Surrogate-model predictions

IrGe(001)/W₂B(101) by surrogate r²SCAN+rVV10 → W_sep 4.25 J/m2
BiNbO₄(100)/CaNb₂O₄(010) by surrogate r²SCAN+rVV10 → W_sep 1.63 J/m2